Output of a DFT surrogate (not simulated directly)

ML-r2SCAN meta-GGA gives tetragonal LaAu4Ni12 (I4/mmm) a volume-normalized absorption cross section of a small nanosphere in water (400–700 nm) of 17 μm²/μm³.

ML-r2SCAN meta-GGA gives tetragonal SiGa2Au3 (P4/mmm) a volume-normalized absorption cross section of a small nanosphere in water (400–700 nm) of 9 μm²/μm³.

ML-r2SCAN meta-GGA predicts that tetragonal BaAl2Sn2 (P4/nmm) has a volume-normalized absorption cross section of a small nanosphere in water (400–700 nm) of 11 μm²/μm³.

ML-r2SCAN meta-GGA gives cubic ScAu4Ga (F-43m) a volume-normalized absorption cross section of a small nanosphere in water (400–700 nm) of 14 μm²/μm³.

ML-r2SCAN meta-GGA predicts that tetragonal ZrIr2Ag7 (I4/mmm) has a volume-normalized absorption cross section of a small nanosphere in water (400–700 nm) of 15 μm²/μm³.

ML-r2SCAN meta-GGA gives orthorhombic Sr4Si3Sn3N2 (Cmmm) a volume-normalized absorption cross section of a small nanosphere in water (400–700 nm) of 15 μm²/μm³.

ML-r2SCAN meta-GGA gives hexagonal Cu3Ba (P6_3/mmc) a volume-normalized absorption cross section of a small nanosphere in water (400–700 nm) of 27 μm²/μm³.

ML-r2SCAN meta-GGA predicts that Hf2CoGe2 (C2/m) has a volume-normalized absorption cross section of a small nanosphere in water (400–700 nm) of 12 μm²/μm³.

ML-r2SCAN meta-GGA predicts that Rh2PdGaAs (P3m1) has a volume-normalized absorption cross section of a small nanosphere in water (400–700 nm) of 18 μm²/μm³.

ML-r2SCAN meta-GGA predicts that orthorhombic Er6Ta3Ga3P3Pt8 (Pmmm) has a volume-normalized absorption cross section of a small nanosphere in water (400–700 nm) of 13 μm²/μm³.

ML-r2SCAN meta-GGA gives trigonal TiNbN (P3m1) a volume-normalized absorption cross section of a small nanosphere in water (400–700 nm) of 13 μm²/μm³.

ML-r2SCAN meta-GGA predicts that tetragonal LaCu4Zn2 (I4/mmm) has a volume-normalized absorption cross section of a small nanosphere in water (400–700 nm) of 17 μm²/μm³.

ML-r2SCAN meta-GGA gives orthorhombic Hf3NiPd2GaAl2 (Amm2) a volume-normalized absorption cross section of a small nanosphere in water (400–700 nm) of 13 μm²/μm³.

ML-r2SCAN meta-GGA gives tetragonal HfTa4Ag (P4/mmm) a volume-normalized absorption cross section of a small nanosphere in water (400–700 nm) of 16 μm²/μm³.

ML-r2SCAN meta-GGA gives orthorhombic La3V2Ga6B5Pt6 (Pmmm) a volume-normalized absorption cross section of a small nanosphere in water (400–700 nm) of 13 μm²/μm³.

ML-r2SCAN meta-GGA predicts that tetragonal YRuRh2Ho (P4/mmm) has a volume-normalized absorption cross section of a small nanosphere in water (400–700 nm) of 17 μm²/μm³.

ML-r2SCAN meta-GGA predicts that tetragonal CaGa2Bi (P4/mmm) has a volume-normalized absorption cross section of a small nanosphere in water (400–700 nm) of 12 μm²/μm³.

ML-r2SCAN meta-GGA gives rhombohedral Sn3TeSe8 (R-3m) a volume-normalized absorption cross section of a small nanosphere in water (400–700 nm) of 5.9 μm²/μm³.

ML-r2SCAN meta-GGA gives hexagonal Zn3PdIr2In3 (P-62m) a volume-normalized absorption cross section of a small nanosphere in water (400–700 nm) of 20 μm²/μm³.

ML-r2SCAN+rVV10 predicts that orthorhombic AuZrBi2 (Amm2) has a volume-normalized absorption cross section of a small nanosphere in water (400–700 nm) of 12 μm²/μm³.

ML-r2SCAN meta-GGA predicts that orthorhombic NiInCo (Imma) has a volume-normalized absorption cross section of a small nanosphere in water (400–700 nm) of 18 μm²/μm³.

ML-r2SCAN meta-GGA predicts that orthorhombic Tb3Zn2Si3 (Cmcm) has a volume-normalized absorption cross section of a small nanosphere in water (400–700 nm) of 14 μm²/μm³.

ML-r2SCAN+rVV10 gives monoclinic PdSi2Te4 (Cm) a volume-normalized absorption cross section of a small nanosphere in water (400–700 nm) of 10 μm²/μm³.

ML-r2SCAN meta-GGA gives Cu2Ni12Sn3Pt6Au (P-6) a volume-normalized absorption cross section of a small nanosphere in water (400–700 nm) of 17 μm²/μm³.